Surrogate-model predictions

Formula & Functional & Work of separation W$_{sep}$ [J/m^2] \\
\hline
P4/nmm BiOCl(001) on Pbam Ca2SnO4(010) & ML-r2SCAN+rVV10 & 0.41 \\
V$_3$Sn (110) (Pm$\bar{3}$n)/Nb$_5$Se$_4$ (100) (I4/m) interface & ML-r2SCAN+rVV10 & 3.17 \\